Surrogate-model predictions

Q: What does ML-predicted HSE06 give for tantalum replacing a molybdenum atom next to a fluorine interstitial in bulk 2H-MoS2 (remark: shallow levels aren't counted)?
A: The charge transition level (-1/-2) below the conduction band minimum is 1.08 eV.

Q: What does surrogate HSE06 give for Be on Al's site next to Fe on Al's site in corundum (Al2O3) (remark: shallow levels aren't counted)?
A: The distance of the -1/-2 level below the conduction band is 3.34 eV.